Machine-learning estimates for possibly hypothetical materials

With ML-DFT (r2SCAN), we obtain for orthorhombic ZnSiSnO₅ [Pmmm] a shear modulus μ of 61 GPa.